Rough figures, taken from calculations and perturbed at random

Crystal  Space group  Case  Method  Remark  Result
monoclinic ZrO<sub>2</sub>  No. 14  Al-vacancy pair (AlZr–VO)  approximate HSE06  -  binding energy of the complex ((Al<sub>Zr</sub>-V<sub>O</sub>)<sup>0</sup> formed from Al<sub>Zr</sub><sup>-</sup> + V<sub>O</sub><sup>+</sup>, positive if bound) 0.36 eV
2H-MoS<sub>2</sub>  -  vacancy-vacancy pair (VMo–VS)  approximate HSE06  -  binding energy of the complex (neutral defects, positive if bound) 2.37 eV
ordered Hf<sub>0.5</sub>Zr<sub>0.5</sub>O<sub>2</sub>  No. 7  Sc-W pair (ScHf–WHf), ordered arrangement of the alloy atoms  approximate HSE06  -  binding energy of the complex ((Sc<sub>Hf</sub>-W<sub>Hf</sub>)<sup>0</sup> formed from Sc<sub>Hf</sub><sup>-</sup> + W<sub>Hf</sub><sup>+</sup>, positive if bound) 0.16 eV
rutile SnO<sub>2</sub>  No. 136  Ta-vacancy pair (TaSn–VSn)  approximate HSE06  the host may rearrange around Ta_Sn–v_Sn(0); Ta_Sn–v_Sn can rearrange into a lower defect; v_Sn(0) can rearrange into a lower defect; the host may rearrange around v_Sn(0); v_Sn can rearrange into a lower defect  binding energy of the complex (Fermi level in the middle of the gap, positive if bound) 1.97 eV
anatase TiO2  I41/amd  Nb on Ti's site next to interstitial H  approximate HSE06  -  binding energy of the complex (Fermi level in the middle of the gap, positive if bound) 0.07 eV
baddeleyite-type HfO<sub>2</sub>  -  H-O pair (H<sub>i</sub>–O<sub>i</sub>)  approximate HSE06  -  binding energy of the complex ((H<sub>i</sub>-O<sub>i</sub>)<sup>+</sup> formed from H<sub>i</sub><sup>+</sup> + O<sub>i</sub><sup>0</sup>, positive if bound) 0.28 eV
ZnGaInO<sub>4</sub>  No. 10  F-F pair (F<sub>O</sub>–F<sub>i</sub>), ordered arrangement of the alloy atoms  approximate HSE06  F_i can rearrange into a lower defect  binding energy of the complex ((F<sub>O</sub>-F<sub>i</sub>)<sup>+</sup> formed from F<sub>O</sub><sup>+</sup> + F<sub>i</sub><sup>0</sup>, positive if bound) 0.6 eV
bixbyite In2O3  Ia-3  C on O's site next to interstitial F  approximate HSE06  C_O–F_i(+3) can rearrange into a lower defect; C_O–F_i(+3) may not be converged; the host may rearrange around C_O(+4); F_i can rearrange into a lower defect  binding energy of the complex ((C<sub>O</sub>-F<sub>i</sub>)<sup>3+</sup> formed from C<sub>O</sub><sup>4+</sup> + F<sub>i</sub><sup>-</sup>, positive if bound) 1.52 eV
zinc-blende SiC  -  P-vacancy pair (PSi–VSi)  approximate HSE06  P_Si–v_Si can rearrange into a lower defect; v_Si can rearrange into a lower defect  binding energy of the complex ((P<sub>Si</sub>-V<sub>Si</sub>)<sup>0</sup> formed from P<sub>Si</sub><sup>+</sup> + V<sub>Si</sub><sup>-</sup>, positive if bound) 0.33 eV
B1 MgO  -  B-Ga pair (BMg–GaMg)  approximate HSE06  B_Mg–Ga_Mg(-3) has rearranged away from the named sites; the host may rearrange around B_Mg–Ga_Mg(-3); some electrons of B_Mg–Ga_Mg(-3) may be the host's own; some electrons of B_Mg(-2) may be the host's own  binding energy of the complex (Fermi level at the conduction band minimum, positive if bound) 1.48 eV
zinc-blende Si<sub>0.5</sub>Ge<sub>0.5</sub>  No. 216  vacancy-vacancy pair (VGe–VGe), ordered arrangement of the alloy atoms  approximate HSE06  v_Ge–v_Ge(0) can rearrange into a lower defect; v_Ge(0) can rearrange into a lower defect  binding energy of the complex (neutral defects, positive if bound) 1.44 eV
diamond (C)  -  B-O pair (BC–OC)  approximate HSE06  -  binding energy of the complex ((B<sub>C</sub>-O<sub>C</sub>)<sup>2-</sup> formed from B<sub>C</sub><sup>-</sup> + O<sub>C</sub><sup>-</sup>, positive if bound) 0.5 eV
diamond cubic Si  Fd-3m  Au on Si's site next to Se on Si's site  approximate HSE06  -  binding energy of the complex ((Au<sub>Si</sub>-Se<sub>Si</sub>)<sup>-</sup> formed from Au<sub>Si</sub><sup>-</sup> + Se<sub>Si</sub><sup>0</sup>, positive if bound) 1.89 eV
wurtzite GaN  -  In-Li pair (In<sub>Ga</sub>–Li<sub>i</sub>)  approximate HSE06  -  binding energy of the complex (neutral defects, positive if bound) -0.34 eV
wurtzite AlN  No. 186  Ca-vacancy pair (CaAl–VN)  approximate HSE06  -  binding energy of the complex (Fermi level at the valence band maximum, positive if bound) 1.85 eV
alpha-Al<sub>2</sub>O<sub>3</sub>  -  H-O pair (H<sub>i</sub>–O<sub>i</sub>)  approximate HSE06  the host may rearrange around H_i–O_i(+3); the host may rearrange around O_i(+2)  binding energy of the complex ((H<sub>i</sub>-O<sub>i</sub>)<sup>3+</sup> formed from H<sub>i</sub><sup>+</sup> + O<sub>i</sub><sup>2+</sup>, positive if bound) -0.04 eV